According to ML-r2SCAN, PdPt4Au2 intermetallic in Cmmm has a longitudinal sound velocity vL of 3.79 km s⁻¹.
At the ML-r2SCAN level, Sr3BiRhS6 (strontium bismuth rhodium sulfide) in R-3c shows an αh of 2.12.
According to ML-r2SCAN, LaPdSc2 intermetallic in Pnma has an Im ε_inter at ħω = 1.25 eV of 32.6.
According to ML-r2SCAN shifted to the HSE06 gap, Ag2RuF6 (silver ruthenium fluoride) in P42/mnm has an absorption threshold for vertical transitions at α = 10 μm⁻¹ of 3.34 eV.
According to ML-r2SCAN, Mo4N15O4Ti13 in P-3m1 has a D_calc of 5.97 g/cc.
At the ML-r2SCAN level, Li4Zr3O8 (lithium zirconium oxide) in P2/c shows a second-order elastic constant C66 of 60.9 GPa.
According to ML-r2SCAN+rVV10 with HSE06 band edges, Pnma SrV2O6(001) on P63/mmc HoSe(0001) (remark: 4f levels left out) has a ΔEc (SrV2O6 relative to HoSe) of -0.54 eV.
According to ML-r2SCAN, VMnAl intermetallic in I4mm has an Im ε_inter at ħω = 0.5 eV of 18.4.
According to ML-r2SCAN, Ge2Lu2O7 in C2/m has a heat of formation with spin-orbit effects included of -2.82 eV atom⁻¹.
According to ML-r2SCAN+rVV10, CsYZn2F8 in R-3 has an electron effective mass along [001] of 0.60 mₑ.
At the ML-r2SCAN level, FeMn6Si (iron manganese silicide) in Fm-3m shows a FM stabilisation energy against the most favourable competing order of -135 meV per magnetic atom.
According to ML-r2SCAN+rVV10, K2Mo3As3 in P-6m2 has a second-order elastic constant C44 of 22.9 GPa.
At the ML-r2SCAN with HSE06 band edges level, a P dopant on an O site in Ag2F2MnO6Se2 in Cmce (remark: further charges may be stable) shows a (0/-) CTL below the CBM of 1.78 eV.
At the ML-r2SCAN level, Zr4Ru7Sr6 in Im-3m shows an Im ε_inter at ħω = 0.5 eV of 51.
According to ML-r2SCAN, SrBeS2 (strontium beryllium sulfide) in Pmc21 has a lattice vibrational free energy at 50 K of 48.4 meV atom⁻¹.
At the ML-r2SCAN+rVV10 level, a film of PbF4(001) on MgCN2(01-12) shows a dipole-induced potential shift at the interface of 2.76 eV.